Within ML-r2SCAN+rVV10, monoclinic C10H22Cl4Cu2N2 [P21/c, monoclinic] is found to have an E_form of -0.3 eV/atom.
tetragonal DyTeF [P4/nmm, tetragonal] was studied in ML-GW (G0W0@r2SCAN) (remark: 4f levels left out), where its estimated bandgap energy equals 1.7 eV.
monoclinic CaWF5 [C2/c, monoclinic] was studied in ML-r2SCAN+U, where its estimated bandgap energy equals 3.6 eV.
tetragonal Hf3MgW3 [P4/mmm, tetragonal] was studied in ML-DFT-r2SCAN, where its estimated bandgap energy equals 0.0 eV.
Within ML-r2SCAN+rVV10, I4/mcm Ni2B(101) on P-6m2 TaN(10-10), fit 4 (remark: this method failed a lab check) is found to have an interfacial work of separation of 2.8 J/m^2.
Within ML-DFT-r2SCAN, Y3Au on amorphous SiO2 (remark: a learned potential made the glass) is found to have a work of separation W_sep without relaxation of 3.2 J/m^2.
tetragonal NdAs5O14 [I4/m, tetragonal] was studied in ML-DFT-r2SCAN, where its hole eff. mass equals 6 m₀.
Within ML-DFT-r2SCAN, rhombohedral MgCo(CBr3)2 [R-3, rhombohedral] is found to have an electron effective mass m* of 19 m₀.
Within ML-DFT-r2SCAN, ScMnAlCN4 [Pc] is found to have an estimated bandgap energy of 1.8 eV.
orthorhombic CaNiAl3 (010) [Cmmm, orthorhombic] was studied in ML-RPBE, where its OH adsorption energy (RPBE) equals -1.6 eV.
K2CaCuCl5 [Cmc21] was studied in ML-r2SCAN+rVV10, where its hole eff. mass equals 6 m₀.
rhombohedral CaTc2O8 [R-3, rhombohedral] was studied in ML-DFT-r2SCAN, where its estimated bandgap energy equals 3.6 eV.
Within ML-DFT-r2SCAN, trigonal KNaSO4 (0001) [P3m1, trigonal] is found to have a surface energy per unit area of 0.4 J/m^2.
Within ML-r2SCAN+rVV10, monoclinic SrTe2 [C2/c, monoclinic] (at 300 K) is found to have an isotopically pure κph of 1.6 W m-1 K-1.
Within ML-r2SCAN with hybrid band edges, the Ge/Ca0.7Er0.3O0.99N0.11 interface (remark: a learned potential made the glass; this method failed a lab check; 4f levels left out) is found to have a CBO (insulator relative to the semiconductor) of 1.8 eV.
monolayer SnO on Td-WTe2 was studied in ML-r2SCAN+rVV10 with HSE06 band edges (remark: this method failed a lab check), where its Ec − EF at the interface equals 2.5 eV.